MgGaIO6 in #150
functional: ML-r²SCAN shifted to the HSE06 gap
theoretical maximum power conversion efficiency of a 0.5 μm thick solar cell from direct absorption: 0 %

CoAsP in #61
functional: ML-r²SCAN+rVV10 shifted to the HSE06 gap
theoretical maximum power conversion efficiency of a 0.5 μm thick solar cell from direct absorption: 17 %

YHfO3 in #14
functional: ML-r²SCAN shifted to the HSE06 gap
theoretical maximum power conversion efficiency of a 0.5 μm thick solar cell from direct absorption: 20 %

K3AcCe2Te4Se2 in #2
functional: ML-r²SCAN+rVV10 shifted to the HSE06 gap
theoretical maximum power conversion efficiency of a 0.5 μm thick solar cell from direct absorption: 2 %

PrSc(BO3)2 in #148
functional: ML-r²SCAN shifted to the HSE06 gap
theoretical maximum power conversion efficiency of a 0.5 μm thick solar cell from direct absorption: 0 %

Cd3O2S in Cc
functional: ML-r²SCAN shifted to the HSE06 gap
theoretical maximum power conversion efficiency of a 0.5 μm thick solar cell from direct absorption: 30 %

V3Si24Te26P3O8 in #2
functional: ML-r²SCAN+rVV10 shifted to the HSE06 gap
theoretical maximum power conversion efficiency of a 0.5 μm thick solar cell from direct absorption: 22 %

AlB12N2 in Cm
functional: ML-r²SCAN shifted to the HSE06 gap
theoretical maximum power conversion efficiency of a 0.5 μm thick solar cell from direct absorption: 21 %